Surrogate-model predictions

| Compound | Symmetry | System | Method | Remark | Result |
|---|---|---|---|---|---|
| 4H-SiC | P63mc | complex of sulfur on the carbon site and a beryllium atom at an interstitial site | ML-estimated HSE06 | shallow levels aren't counted | transition level above valence band (+2/+1) 2.31 eV |
| bulk hexagonal BN | - | one H atom in an interstitial position next to Li occupying one B site | surrogate HSE06 | - | binding energy, neutral complex from neutral partners 5.47 eV |
| CuAu-I ordered InGaAs2 | P-4m2 | Si on Ga's site next to Zn on In's site, an ordered alloy | ML-HSE06 | - | binding energy, neutral complex from neutral partners 0.91 eV |
| zinc-blende GaP | F-43m | Zn on Ga's site next to interstitial C | ML-estimated HSE06 | - | pair binding energy at total charge -1 0.35 eV |
| rock-salt MgO | - | nearest-neighbor pair of interstitial Mn and a K interstitial | estimated HSE06 | - | complex binding energy for total charge +3 -0.66 eV |
| ZrO2 | P21/c | vacancy-assisted Lu on Zr sites (with V_Zr) with charge -5, monoclinic | ML-r2SCAN | - | migration enthalpy 2.6 eV |
| AlAs | - | Si in interstitial configuration in the 0 charge state, zinc-blende | surrogate r2SCAN | - | migration energy 0.95 eV |
| InGaZnO4 | P2/m | Mn on In's site next to interstitial O, an ordered alloy | surrogate HSE06 | - | binding energy of the neutral pair 0.44 eV |
| hexagonal La2O3 | P-3m1 | C_O-V_La complex | ML-HSE06 | shallow levels aren't counted | ε(-1/-3) above the valence band maximum 3.82 eV |
| Hf0.5Zr0.5O2 in hafnia's polar orthorhombic form, with Hf and Zr in alternate (001) planes | - | Be at a site normally held by Hf next to S on the O sublattice | estimated HSE06 | - | binding energy (positive if they attract) (Be_Hf(0) + S_O(+4) → Be_Hf–S_O(+4)) 5.57 eV |
| monoclinic HfO2 | P21/c | phosphorus replacing an oxygen atom beside lanthanum replacing a hafnium atom | ML-estimated HSE06 | - | binding energy (positive if they attract) (La_Hf(-1) + P_O(+5) → La_Hf–P_O(+4)) 1.66 eV |
| BeO | P63mc | Sr_Be-V_Be pair [-2], wurtzite | estimated HSE06 | - | migration barrier 2.42 eV |
| silicon | - | As substituting for Si next to a Fe atom at an interstitial site | ML-estimated HSE06 | shallow levels aren't counted | ε(+2/+1) referenced to the valence band edge 0.29 eV |
| wurtzite ZnO | P63mc | Mn in place of one Zn atom next to Sn at a Zn site | ML-HSE06 | shallow levels aren't counted | transition level above valence band (+2/+1) 2.22 eV |
| beta-Ga2O3 | C2/m | Cu_Ga-N_O pair | ML-HSE06 | shallow levels aren't counted | ε(0/-1) referenced to the valence band edge 2.31 eV |
| corundum (Al2O3) | - | Li on Al's site next to W on Al's site | ML-estimated HSE06 | - | binding energy (attraction positive) for Li_Al(-2) + W_Al(+3) → Li_Al–W_Al(+1) 2.94 eV |